Surrogate-model predictions

| Formula | Space group | System | Method | Remark | Result |
|---|---|---|---|---|---|
| bixbyite In2O3 | - | Hf on In's site next to interstitial C | ML-HSE06 | - | binding energy for Hf_In(+1) + C_i(+2) → Hf_In–C_i(+3) -0.54 eV |
| α-quartz SiO2 | P3221 | Ga occupying one Si site as a nearest neighbour of Li on the Si sublattice | estimated HSE06 | shallow levels aren't counted | transition level below conduction band (-1/-2) 4.42 eV |
| anatase TiO2 | I41/amd | complex of an empty O lattice site and substitutional W on the Ti site at nearest-neighbour separation | ML-HSE06 | - | binding energy (positive if they attract) (Fermi level at the host's own trapped hole's level) -0.29 eV |
| sapphire (Al2O3) | - | pair made of a F interstitial and a vanadium interstitial | ML-estimated HSE06 | shallow levels aren't counted | (3+/2+) triple donor level above the valence band 0.31 eV |
| polar orthorhombic HfO2 | Pca21 | substitutional Si on the Hf sublattice beside I on the O site | surrogate HSE06 | - | binding energy evaluated at the conduction band's bottom -0.1 eV |
| wurtzite AlN | P63mc | V_Al defect paired with substitutional Li on the Al site at nearest-neighbour distance | ML-estimated HSE06 | - | binding energy (positive if they attract) (Li_Al(0) + v_Al(+1) → Li_Al–v_Al(+1)) 1.34 eV |
| zinc-blende SiGe | F-43m | extra O atom between lattice sites in the first coordination shell of a single Cu interstitial, an ordered alloy | ML-HSE06 | - | E_B (neutral) 0.32 eV |
| germanium | - | Ga on Ge's site next to Zn on Ge's site | ML-HSE06 | shallow levels aren't counted | -1/-2 thermodynamic level (from VBM) 0.27 eV |
| 4H-SiC | - | single O interstitial paired with interstitial Co at nearest-neighbour distance | ML-predicted HSE06 | - | binding energy of the +2 complex 1.08 eV |
| β-Ga2O3 | C2/m | chlorine substituting for oxygen beside barium on the gallium site | ML-estimated HSE06 | shallow levels aren't counted | (+2/+1) level measured from the valence band maximum 0.72 eV |
| YF3 | Pnma | Pd interstitial in the +2 charge state, orthorhombic | ML-r2SCAN | - | migration barrier 1.82 eV |
| wurtzite ZnO | - | Li_i-Mn_i pair | surrogate HSE06 | shallow levels aren't counted | transition level above valence band (+3/+2) 1.08 eV |
| wurtzite GaN | - | Ge on Ga's site next to Hf on Ga's site | ML-predicted HSE06 | shallow levels aren't counted | E(+2/0) − E_VBM 3.19 eV |
| h-BN | - | Al at a site normally held by B as a nearest neighbour of one Ba atom in place of a host B atom | estimated HSE06 | shallow levels aren't counted | location of ε(+1/0) above the valence band edge 1.76 eV |
| zinc-blende ZnTe | - | -2 state of Ge_i | surrogate r2SCAN | - | migration barrier 0.85 eV |
| zinc-blende InP | - | substitutional O on the P site directly beside the C-on-In substitution | surrogate HSE06 | shallow levels aren't counted | location of ε(+1/0) above the valence band edge 0.85 eV |